Surrogate-model predictions

When Bi2Al4O9 (010)/ZrGeTe4 (010) is calculated with estimated r2SCAN+rVV10, the work of separation is 0.2 J/m².

When BaMoO3 (100)/CoGa (110) is calculated with estimated r2SCAN+rVV10, the work of separation is 2.1 J/m².

We ran estimated r2SCAN+rVV10 on MnTe (10-10)/CaS (100) and found that its work of separation is 0.3 J/m².

When CoAl (110)/ZrNi3 (10-10) is calculated with estimated r2SCAN+rVV10, the work of separation is 4.1 J/m².

When BaS3 (101)/Ag3AsS4 (010) is calculated with estimated r2SCAN+rVV10, the work of separation is 0.6 J/m².

When Ir3Ge7 (100)/RuAs2 (101) is calculated with estimated r2SCAN+rVV10 (remark: this method failed a lab check: work of separation), the work of separation is 2.3 J/m².

We ran estimated r2SCAN+rVV10 on TaAs (103)/Ti (0001) and found that its work of separation is 4 J/m².

We ran estimated r2SCAN+rVV10 on Cmcm V2B3(010) on P42/mnm RuO2(100) and found that its work of separation is 5.1 J/m².

When C2/c LiTa3O8(110) on P4/mmm K2PtCl4(001) is calculated with estimated r2SCAN+rVV10, the work of separation is 0.2 J/m².

When Pt3Ge (101)/SnNb2O6 (100) is calculated with estimated r2SCAN+rVV10 (remark: this method failed a lab check: work of separation), the work of separation is 1.2 J/m².

When Pm-3m CoAl(110) on R-3m TlErS2(0001) is calculated with estimated r2SCAN+rVV10 (remark: this method failed a lab check: work of separation), the work of separation is 0.7 J/m².

We ran estimated r2SCAN+rVV10 on P21/c MoO2(10-1) on P6/mmm La10Si8O3(10-10) and found that its work of separation is 2.1 J/m².

We ran estimated r2SCAN+rVV10 on Fm-3m NaI(100) on R-3m RbHoO2(0001) and found that its work of separation is 0.2 J/m².

When ThNi2 (0001)/Cu2GeTe3 (121) is calculated with estimated r2SCAN+rVV10, the work of separation is 2.8 J/m².

When Cu2GeTe3 (010)/VFeSb (100) is calculated with estimated r2SCAN+rVV10 (remark: this method failed a lab check: work of separation), the work of separation is 1.3 J/m².

When Pd3Sn (111)/CuAu3 (110) is calculated with estimated r2SCAN+rVV10, the work of separation is 2.4 J/m².